Surrogate-model predictions

{"compound": "Pnma IrSi(011) on Fm-3m Li2S(111)", "method": "estimated r2SCAN+rVV10", "remark": "this method failed a lab check: work of separation", "ideal work of separation (W_sep) [J/m^2]": 1}
{"compound": "MgTiO3(01-12) on top of ScAl3N4(010) [wurtzite (11-20)]", "method": "estimated r2SCAN+rVV10", "ideal work of separation (W_sep) [J/m^2]": 2.8}
{"compound": "hexagonal MoTe2(0001) on top of SnF3(111)", "method": "estimated r2SCAN+rVV10", "ideal work of separation (W_sep) [J/m^2]": 0.2}
{"compound": "hexagonal C(0001) on top of Co2Al9(001)", "method": "estimated r2SCAN+rVV10", "ideal work of separation (W_sep) [J/m^2]": 0.3}